Rough figures, taken from calculations and perturbed at random

α-quartz SiO2, Mg_Si-P_Si pair; approximate HSE06 (remark: the host may rearrange around Mg_Si–P_Si(+2); the host may rearrange around Mg_Si–P_Si(+1)); ε(+2/+1) referenced to the valence band edge: 0.71 eV
monoclinic HfO2 (P21/c), Si_Hf-W_Hf pair; approximate HSE06 (remark: some electrons of Si_Hf–W_Hf(-3) may be the host's own); position of the -3/-4 level above the VBM: 4.99 eV
θ-Al2O3, vacancy of Al next to a vacancy of O; approximate HSE06; transition level above valence band (-1/-2): 5.37 eV